These calculated values have been blurred a little, so none is exact

rhombohedral LaAlO3 [R-3c], Si on Al's site next to a vacancy of La
functional: approximate HSE06
remark: the host may rearrange around Si_Al–v_La(+1)
binding energy of the +1 complex: 0.41 eV

wurtzite GaN, Mn_Ga substitutional defect and Ge occupying one Ga site on neighbouring sites
functional: approximate HSE06
energy lowering upon pairing, Ge_Ga(+1) + Mn_Ga(0) → Ge_Ga–Mn_Ga(+1): 0.07 eV

sphalerite-type CdTe, F replacing a Te atom
functional: approximate HSE06
ε(+1/-1) referenced to the valence band edge: 1.61 eV

bixbyite In2O3 [Ia-3], Sn on the In sublattice paired with a single O interstitial at nearest-neighbour distance
functional: approximate HSE06
binding energy (positive if they attract) (between neutral defects): 0.8 eV

LiTaO3, Hf interstitial carrying total charge +4, rhombohedral
functional: approximate HSE06
diffusion barrier (within the (0 0 1) plane): 4.24 eV

monoclinic HfO2 [P21/c], nearest-neighbor pair of a Zr atom occupying a Hf site and Ta replacing a Hf atom
functional: approximate HSE06
transition level above valence band (0/-1): 5.36 eV

TiSi2 [Fddd], Ti-site Mn with an adjacent Ti vacancy, C54
functional: approximate r2SCAN
activation energy for migration (along [0 1 1]): 4.03 eV

wurtzite AlN [P63mc], Be on Al's site next to Si on Al's site
functional: approximate HSE06
location of ε(+1/0) above the valence band edge: 0.76 eV

4H-SiC, nearest-neighbor pair of boron substituting for carbon and an aluminum atom occupying a silicon site
functional: approximate HSE06
association energy for Al_Si(0) + B_C(+1) + 3 h⁺ → Al_Si–B_C(+4): 1.3 eV

diamond cubic Si [Fd-3m], Zn substituting for Si as a nearest neighbour of H at an interstitial site
functional: approximate HSE06
remark: at or just beyond a band edge in HSE06
CBM-referenced depth of ε(+1/0): 0.87 eV

CaF2 [Fm-3m], La on Ca's site next to a vacancy of F
functional: approximate HSE06
charge-conserving binding energy for La_Ca(+1) + v_F(-1) → La_Ca–v_F(0): 1.03 eV

corundum (Al2O3), nearest-neighbor pair of zirconium replacing an aluminum atom and magnesium in place of one aluminum atom
functional: approximate HSE06
binding energy with pair and constituents neutral: 5.24 eV

diamond (C), P on the C sublattice and a single Be atom replacing C on neighbouring sites
functional: approximate HSE06
neutral complex dissociation energy: 5.31 eV

Hf0.5Zr0.5O2 in hafnia's polar orthorhombic form, with Hf and Zr in alternate (001) planes, nearest-neighbor pair of an O vacancy and substitutional La on the Hf sublattice
functional: approximate HSE06
transition level above valence band (-1/-2): 5.33 eV

orthorhombic Si2N2O, diffusing La interstitials with charge +3
functional: approximate r2SCAN
migration enthalpy (along [0 0 1]): 1.73 eV

bulk 2H-MoS2, nearest-neighbor pair of O in place of one S atom and F substituting for S
functional: approximate HSE06
0/-1 ionization level above the VBM: 1.29 eV

hexagonal GeO2, complex of Si substituting for Ge and the Ge vacancy at nearest-neighbour separation
functional: approximate HSE06
remark: the host may rearrange around Si_Ge–v_Ge(-2); Si_Ge–v_Ge(-4) may not be converged; Si_Ge–v_Ge can rearrange into a lower defect
E(-2/-4) − E_VBM: 4.98 eV

zinc-blende GaP, single Si atom replacing Ga and the Ga vacancy on neighbouring sites
functional: approximate HSE06
remark: Si_Ga–v_Ga can rearrange into a lower defect
energy of the +1/0 transition below the conduction band bottom: 2.27 eV

Ga2O3 [C2/m], vacancy-mediated yttrium diffusion, β-phase, on Ga's site, paired with a vacancy of Ga, charge -3
functional: approximate r2SCAN
remark: r2SCAN's barrier changed by +0.34 eV from the smaller supercell to the larger, so it may not be converged in the cell's size; In r2SCAN a form with the empty site further from the guest, or the host further rearranged, lies up to 0.2 eV below the lowest compact form
migration energy (along [0 1 0]): 1.81 eV

2H-WS2 [P63/mmc], O in place of one S atom beside C at a S site
functional: approximate HSE06
remark: C_S–O_S(0) has its parts in two layers
binding energy of the complex formed via C_S(0) + O_S(0) → C_S–O_S(0): 0.13 eV

InGaZnO4 [P2/m], Li_Zn-V_Zn complex, an ordered alloy
functional: approximate HSE06
remark: the host may rearrange around Li_Zn–v_Zn(0); the host may rearrange around v_Zn(+1); a lower state of v_Zn(+1) may be missing
binding energy (positive if they attract) (Li_Zn(-1) + v_Zn(+1) → Li_Zn–v_Zn(0)): 0.56 eV

Ge-I, S on Ge's site next to interstitial H
functional: approximate HSE06
binding energy (attraction positive) for S_Ge(0) + H_i(+1) → S_Ge–H_i(+1): 1.47 eV

α-quartz SiO2, single Mg atom replacing Si next to N occupying one O site
functional: approximate HSE06
remark: Mg_Si–N_O can rearrange into a lower defect
ε(0/-1) above the valence band maximum: 3.32 eV

ZB InP, In vacancy
functional: approximate HSE06
remark: v_In can rearrange into a lower defect
energy of the -2/-3 transition above the valence band top: 1.25 eV